# Output of a DFT surrogate for possibly hypothetical materials (not first-principles results)

When Au6InPd12 (R-3, No. 148) is calculated with ML-r²SCAN, the maximum plasma frequency is 4.12 eV.
When SbSn2Zn (R3m, No. 160) is calculated with ML-r2SCAN+rVV10, the maximum plasma frequency is 6.13 eV.
We ran ML-r²SCAN on LaPd2Zn9 (R-3m) and found that its maximum plasma frequency is 3.50 eV.
When Ir35Nb16Ni8Pd5 (Amm2, No. 38) is calculated with ML-r²SCAN, the maximum plasma frequency is 3.20 eV.
When Y3ScPd4 (Pmmm) is calculated with ML-r²SCAN, the maximum plasma frequency is 6.02 eV.
We ran ML-r²SCAN on MgSc5Ag6 (C2/m) and found that its maximum plasma frequency is 4.02 eV.
When Ir7N5Sr8Ta2 (C2/m, No. 12) is calculated with ML-r2SCAN+rVV10, the maximum plasma frequency is 4.51 eV.
When Ag4Pd3Pt9Ti8 (P-3m1, No. 164) is calculated with ML-r²SCAN, the maximum plasma frequency is 2.70 eV.
We ran ML-r²SCAN on AlPd6Ti2 (C2/m, No. 12) and found that its maximum plasma frequency is 3.51 eV.
When HfMg2Pd2 (C2/m, No. 12) is calculated with ML-r²SCAN, the maximum plasma frequency is 4.94 eV.
We ran ML-r²SCAN on Ag5At2CrLa2O6Sb2 (P4mm, No. 99) and found that its maximum plasma frequency is 2.43 eV.
We ran ML-r²SCAN on AlNbTa6 (Cmmm, No. 65) and found that its maximum plasma frequency is 4.52 eV.
We ran ML-r²SCAN on Fe4Mg (I4/m, No. 87) and found that its maximum plasma frequency is 5.59 eV.
When Mg9Ta12V8Y6 (Pmmn, No. 59) is calculated with ML-r²SCAN, the maximum plasma frequency is 2.49 eV.
When GeScTi (P4/nmm, No. 129) is calculated with ML-r²SCAN, the maximum plasma frequency is 3.12 eV.
We ran ML-r²SCAN on Ba3Pd9Si16Sn8Sr6 (R3m, No. 160) and found that its maximum plasma frequency is 3.49 eV.